## Ba5Ga6O14 (Cmc21, no. 36), Va_Ga, in the growth limit that most favours this defect
ML-r2SCAN with HSE06 band edges results
remark: further charges may be stable
formation energy at the VBM for charge state -1: 5.93 eV

## Ca4TiN4 (P-1, no. 2), Al_Ti, in the growth limit that most favours this defect
ML-r2SCAN with HSE06 band edges results
remark: further charges may be stable
formation energy at the VBM for charge state -1: 1.79 eV

## Ni2Mo3O8 (P63mc), Ni vacancy, in the growth that favours it most
ML-r2SCAN with HSE06 band edges results
remark: further charges may be stable
formation energy at the VBM for charge state -1: 2.92 eV

## La2Hf2O7 (Fd-3m), Hf vacancy, in the growth that favours it most
ML-r2SCAN with HSE06 band edges results
remark: further charges may be stable
formation energy at the VBM for charge state -1: 8.62 eV

## Ag3NbS4 (P-43m, no. 215), Va_Ag, in the growth limit that most favours this defect
ML-r2SCAN+rVV10 with HSE06 band edges results
remark: further charges may be stable
formation energy at the VBM for charge state -1: 1.56 eV

## Ca3SiO (Pnma, no. 62), Fe_Si, in the growth limit that most favours this defect
ML-r2SCAN with HSE06 band edges results
remark: further charges may be stable
formation energy at the VBM for charge state -1: 2.06 eV

## CuSbSe2 (Pnma), interstitial H, in the growth that favours it most
ML-r2SCAN+rVV10 with HSE06 band edges results
remark: further charges may be stable
formation energy at the VBM for charge state -1: 2.25 eV

## AgCuCdSnSe4 (I-4), interstitial H, in the growth that favours it most
ML-r2SCAN+rVV10 with HSE06 band edges results
remark: further charges may be stable
formation energy at the VBM for charge state -1: 2.69 eV

## Sr5Ga6O14 (P21/c, no. 14), Dy_Sr, in the growth limit that most favours this defect
ML-r2SCAN with HSE06 band edges results
remark: further charges may be stable
formation energy at the VBM for charge state -1: 6.57 eV

## LiCd2GaSe4 (I-42m, no. 121), Sn_Ga, in the growth limit that most favours this defect
ML-r2SCAN+rVV10 with HSE06 band edges results
remark: further charges may be stable
formation energy at the VBM for charge state -1: 3.10 eV

## Hf7ZrO16 (P1), interstitial H, in the growth that favours it most
ML-r2SCAN with HSE06 band edges results
remark: further charges may be stable
formation energy at the VBM for charge state -1: 5.79 eV

## scheelite-type ZrGeO4, Ge_Zr, in the growth limit that most favours this defect
ML-r2SCAN with HSE06 band edges results
remark: further charges may be stable
formation energy at the VBM for charge state -1: 6.53 eV

## RbGa3BCN3 (Pmma, no. 51), O_N, in the growth limit that most favours this defect
ML-r2SCAN with HSE06 band edges results
remark: further charges may be stable
formation energy at the VBM for charge state -1: 4.43 eV

## SrBS3 (P21/c, no. 14), C_B, in the growth limit that most favours this defect
ML-r2SCAN+rVV10 with HSE06 band edges results
remark: further charges may be stable
formation energy at the VBM for charge state -1: 3.66 eV

## Ga2GeSe (I-42d, no. 122), H_i, in the growth limit that most favours this defect
ML-r2SCAN with HSE06 band edges results
remark: further charges may be stable
formation energy at the VBM for charge state -1: 2.73 eV

## CaAgSbTe3 (P21/m), Co on Ca's site, in the growth that favours it most
ML-r2SCAN+rVV10 with HSE06 band edges results
remark: further charges may be stable
formation energy at the VBM for charge state -1: 1.56 eV